AgTlGa2S4 (I-4) was studied in ML-r2SCAN, where its zero-point vibrational energy equals 33.6 meV per atom.
Within ML-r²SCAN+rVV10, Bi2AgGaTe5 (Cmc21) is found to have a zero-point vibrational energy of 17.4 meV per atom.
Within ML-r²SCAN+U, Ac2MgMnO6 (R3) is found to have a zero-point vibrational energy of 61.7 meV per atom.
Be2Al4Cd3Te11 (I4mm) was studied in ML-r²SCAN+rVV10, where its zero-point vibrational energy equals 30.8 meV per atom.
Within ML-r2SCAN, Pd5ZnPo (P4/mmm) is found to have a zero-point vibrational energy of 22.2 meV per atom.
Within ML-r2SCAN, Zr5Si2C3 (R-3m) is found to have a zero-point vibrational energy of 57.3 meV per atom.
Within ML-r²SCAN+rVV10, ZnAl2TeSe3 (Cm) is found to have a zero-point vibrational energy of 34.7 meV per atom.
Zn2NbF6 (P-3m1) was studied in ML-r2SCAN, where its zero-point vibrational energy equals 44.9 meV per atom.
KCaAl2F9 (C222_1) was studied in ML-r2SCAN, where its zero-point vibrational energy equals 60.3 meV per atom.
YRhF6 (R-3) was studied in ML-r2SCAN, where its zero-point vibrational energy equals 52.5 meV per atom.
Y3Zn8AsRu3Rh6 (C2) was studied in ML-r2SCAN, where its zero-point vibrational energy equals 28.6 meV per atom.
Within ML-r2SCAN, Ag7SnPd3F19 (C2/m) is found to have a zero-point vibrational energy of 40.9 meV per atom.
Within ML-r²SCAN+U, Y4Ga4Te9O3 (Pnma) is found to have a zero-point vibrational energy of 30.6 meV per atom.
CaBeO2 (P-4m2) was studied in ML-r2SCAN, where its zero-point vibrational energy equals 82 meV per atom.
InRe3Pt6 (Cmcm) was studied in ML-r2SCAN, where its zero-point vibrational energy equals 23.9 meV per atom.
Within ML-r²SCAN+U, BaLa2NiO5 (Immm) is found to have a zero-point vibrational energy of 46.4 meV per atom.